# Properties predicted by machine learning (not first-principles results)

We ran ML-r²SCAN with HSE06 band edges on the α-Ga₂O₃ (0001)–Nb₃Au₂ interface (remark: this method failed a lab check) and found that its barrier height ΦBn is 0.41 eV. We ran ML-r²SCAN and r²SCAN+rVV10 on ScSmS₃ (space group Pnma) and found that its optical permittivity ε_opt is 7.31. When the (210) surface of CoPd2 (space group Pnma) is calculated with ML-BEEF-vdW, on RPBE's structures, the adsorption energy ΔE_H calculated with the BEEF-vdW functional is -0.28 eV. We ran ML-HSE on Ag₅SbSe₄ (space group Cmc2₁) and found that its optical permittivity ε_opt is 9.4. We ran ML-r²SCAN with HSE06 band edges on the α-Ga₂O₃ (0001)–CoGa interface (remark: this method failed a lab check) and found that its barrier height ΦBn is 0.97 eV. We ran ML-r²SCAN on amorphous Zr57La22Hf18Ti3 oxide (remark: a learned potential made the glass) and found that its dielectric constant κ (static) is 23.5. When a native N interstitial (Nᵢ) in Ba₃Al₂N₄ (space group C2/c) is calculated with ML-r²SCAN+rVV10 with HSE06 band edges (remark: further charges may be stable), the charge-state transition level (+/0) referenced to the VBM is 0.77 eV. We ran ML-r²SCAN+rVV10 with HSE06 band edges on NbPd₃ (101) on a TiO₂ (100) (P4₂/mnm) substrate (remark: this method failed a lab check) and found that its barrier height ΦBn is 0.45 eV.